1. Ga$_2$ZrO$_5$ [No. 85], (Ga_Zr + Zr_Ga) defect complex, charge: 0: ML-r2SCAN energy cost of swapping two nearby atoms 1.57 eV